tetragonal SrY₄Zn₃ (I4/mmm), (0 0 1) surface plane | ML-RPBE | RPBE-calculated hydrogen adsorption energy ΔE_H* -0.59 eV